However they are worded, all statements below give machine-learned estimates of the named method's results, not calculations or measurements. Some random noise has been added.

Applied to the Br_Ge–Mg_Si complex in zinc-blende Si0.5Ge0.5 (ordered mixed crystal), surrogate HSE gives the pairing energy (neutral pair from neutral constituents, energy cost of separating the pair) as about 2.8 eV.
The segregation energy (dopant energy at the best interface site minus that inside the semiconductor) for an interface between YSi and SiGe(001) containing the scandium interstitial (remark: an idealized interface), according to surrogate r²SCAN, is about -1.6 eV.
Modelling the barium-oxygen pair (Ba<sub>Al</sub>–O<sub>i</sub>) in wurtzite aluminum nitride (P6<sub>3</sub>mc) with surrogate HSE, one finds that the binding energy (positive if they attract) (between neutral defects) is 1.28 eV.
When Nb(110) on BaO-terminated BaTiO$_{3}$(001) (cubic perovskite type) with oxygen at an areal density of 2.1 nm^-2 between them (remark: not checked against measurements) is treated with surrogate r²SCAN, the work of separation after relaxation is 0.7 J m⁻².
Evaluating the interfacial segregation energy for a single boron atom replacing Si at the interface of Si(111) with an overlayer of Ir$_{2}$Si (remark: an idealized interface) with surrogate r²SCAN gives about -1.1 eV.
Surrogate HSE predicts the binding energy (positive if they attract) (between neutral defects) for a substitutional palladium dopant adjacent to a carbon interstitial defect ($\mathrm{Pd_{Ge}}$–$\mathrm{C_{i}}$) in Ge to be about 1.21 eV.
The surrogate r²SCAN segregation energy (best interface site versus semiconductor bulk, negative values favour pile-up) for indium at a site normally held by Si at the interface that SiGe(110) forms with Al (remark: an idealized interface) is about -0.5 eV.
Density functional theory with surrogate HSE puts the association energy (energy released on pairing, with all species neutral) for a defect pair in monolayer MoSe$_{2}$ with a single tantalum adatom next to an extra carbon atom on the monolayer at 1.1 eV.
With the surrogate HSE functional, the capture energy (drop in energy on adding one neutral interstitial to the neutral cluster) for the complex formed when one tungsten atom in an interstitial position joins the vacancy-centred Bi4V cluster in diamond cubic Si (Fd-3m) works out to about 0.40 eV.
The association energy for neutral defects (positive means attraction) obtained with surrogate HSE for Sr on Ge's site next to interstitial Au in zinc-blende SiGe (F-43m, an ordered alloy) is about 2.5 eV.
Based on surrogate r²SCAN, the relaxed work of adhesion for K(110) on YB$_{6}$(111) (calcium hexaboride type) with an amount of chlorine equivalent to 1.75 ML trapped beneath the film (remark: not checked against measurements) is estimated at 0.6 J m⁻².
The interface segregation energy (referenced to the dopant inside the semiconductor, negative if the best interface site attracts it) obtained with surrogate r²SCAN for the Pt$_{2}$Si/SiGe(001) interface with ruthenium at an interstitial site (remark: an idealized interface) is -0.7 eV.
[surrogate HSE] The stepwise interstitial binding energy for one fluorine atom in an interstitial position bound to a single As4V defect in diamond-cubic germanium (Fd-3m, #227) (remark: all defects neutral) is 0.8 eV.
Surrogate r²SCAN+rVV10 | VN(110) (rock salt type) covered first with 0.25 ML of phosphorus and then with Cr(110) (remark: this method has passed no lab check, and failed one on pairs that react) | interfacial work of separation (both surfaces relaxed, impurity retained by the one that binds it more strongly) | 2.10 J m⁻²
With the surrogate r²SCAN functional, the segregation energy per dopant atom for an interstitial tantalum atom placed at the BaSi (relaxed from COD 2311051)-on-Ge(111) interface (remark: an idealized interface) works out to -3.2 eV.
In surrogate r²SCAN, the film-substrate work of separation (including relaxation, with the impurity remaining on the surface where it is more stable) associated with Au(111)/TiSi$_{2}$(010) (C49 structure) with silicon at a coverage of 1/2 ML between film and substrate (remark: not checked against measurements) is 1.5 J m⁻².
With exchange and correlation described by surrogate HSE, the binding energy (positive if they attract) (between neutral defects) for the O_i-Bi_O associate in A-lanthanum(III) oxide is 0.48 eV.
Surrogate HSE | the F_Sb–Alᵢ complex in GaSb | association energy for neutral defects (positive = bound) | 3.4 eV
